Estimated by a model fitted to DFT

Formula; Symmetry; System; Theory; Remark; Result
monoclinic ZrO2; P21/c; Co atom at an interstitial site paired with a Cu atom at an interstitial site; ML-HSE06; shallow levels aren't counted; transition level above valence band (+1/0) 4.48 eV
α-Al2O3; -; Ti_Al-F_i complex; ML-estimated HSE06; shallow levels aren't counted; 0/-1 ionization level above the VBM 4.7 eV
monoclinic HfO₂; -; O-site S paired with vanadium at an interstitial site; surrogate DFT-HSE06; shallow levels aren't counted; transition level above valence band (+2/+1) 3.11 eV
alpha-SnO; P4/nmm; B_Sn-Cr_i pair; ML-HSE06; shallow levels aren't counted; thermodynamic +2/+1 level above the valence band 0.31 eV
alpha-quartz GeO2; P3121; nearest-neighbour pair of the Zn_Ge substitutional defect and one P atom in place of a host Ge atom; surrogate HSE06; shallow levels aren't counted; location of ε(+1/0) above the valence band edge 1.39 eV
silicon; -; C on Si's site next to Cl on Si's site; surrogate HSE06; shallow levels aren't counted; position of the +2/+1 level above the VBM 0.24 eV
β-Ga2O3; -; Al_Ga substitution paired with a Re_Ga substitution; ML-HSE06; shallow levels aren't counted; +1/0 thermodynamic level (from VBM) 3.61 eV
α-quartz SiO2; P3221; vacancy of O next to interstitial H; surrogate HSE06; shallow levels aren't counted; (+1/0) level measured from the valence band maximum 5.48 eV
2H-MoS2; P63/mmc; As_Mo-Ni_i complex; surrogate HSE06; shallow levels aren't counted; ε(0/-1) referenced to the valence band edge 1.18 eV
zinc-blende InP; F-43m; Be interstitial paired with interstitial O at nearest-neighbour distance; estimated HSE06; shallow levels aren't counted; location of ε(+2/0) above the valence band edge 1.26 eV
wurtzite GaN; P63mc; Al on Ga's site next to interstitial vanadium (V, which isn't a vacancy); ML-predicted HSE06; shallow levels aren't counted; charge-state transition level (+3/+2) referenced to the VBM 1.24 eV
4H-SiC; -; complex of Al occupying one Si site and one F atom in an interstitial position at nearest-neighbour separation; estimated HSE06; shallow levels aren't counted; 0/-2 level relative to the VBM 1.59 eV
HfZrO4; Pc; one Sb atom in place of a host Hf atom directly beside H at an interstitial site, an ordered alloy; ML-estimated HSE06; shallow levels aren't counted; E(+2/0) − E_VBM 3.64 eV
hexagonal La2O3; P-3m1; substitutional F on the O site and one K atom in place of a host La atom on neighbouring sites; surrogate HSE06; shallow levels aren't counted; thermodynamic -1/-3 level above the valence band 5.2 eV
β-Si3N4; -; Y_Si substitutional defect with one Zn atom in place of a host Si atom as its nearest neighbour; ML-predicted HSE06; shallow levels aren't counted; thermodynamic -1/-2 level above the valence band 1.5 eV
wurtzite BeO; -; nearest-neighbor pair of an extra, interstitial cobalt atom and magnesium at a beryllium site; estimated HSE06; shallow levels aren't counted; transition level above valence band (0/-1) 7.48 eV